Estimated by a model fitted to DFT

[ML-r2SCAN] Ga2O3 (gallium(III) oxide) in C2/m, No. 12, interstitial W diffusion, β-phase, 3+ charge state: migration barrier = 1.43 eV
[ML-estimated r2SCAN] Sc2O3 (scandia) in Ia-3, No. 206, diffusion of O-site Se via O vacancies, bixbyite, neutral charge state: migration barrier = 3.13 eV